Q: What does ML-r2SCAN+rVV10 give for the (100) face of MnAuGa (Amm2)?
A: The surface energy is 1.3 J/m².

Q: What does ML-r2SCAN+rVV10 give for the (110) face of K$_{6}$Tl$_{8}$Sn$_{8}$Rh$_{9}$ (I$\bar{4}$2m)?
A: The surface energy is 0.7 J/m².

Task: estimate the ML-r2SCAN meta-GGA result for the (110) face of ZnSe (I4$_{1}$md).
Answer: surface energy 0.3 J/m²

Q: What does ML-r2SCAN meta-GGA give for the (310) face of ScMn$_{4}$Zn$_{4}$Au$_{7}$ (Fm$\bar{3}$m)?
A: The surface energy is 1.2 J/m².

Q: What does ML-r2SCAN meta-GGA give for the (10$\bar{1}$0) face of LiSr$_{2}$SbTe (P6$_{3}$/mmc)?
A: The surface energy is 0.6 J/m².

Q: What does ML-DFT (PBEsol) give for the (100) surface of HfPt2Si (Pnma)?
A: The surface energy is 2.2 J/m².

Task: estimate the ML-r2SCAN+rVV10 result for the (10$\bar{1}$1) face of As$_{5}$Te$_{8}$ (R$\bar{3}$m).
Answer: surface energy 0.3 J/m²

Task: estimate the ML-r2SCAN meta-GGA result for the (0001) surface of V2SiSb (P63/mmc).
Answer: surface energy 1.3 J/m²